{"compound": "SbW/Al₂O₃", "method": "ML-DFT-r2SCAN", "remark": "a learned potential made the glass", "unrelaxed work of separation [J/m²]": 0.2}
{"compound": "a-Fe₈₆B₈Si₆", "method": "ML-DFT-r2SCAN", "remark": "a learned potential made the glass", "density [g/cm³]": 7.3}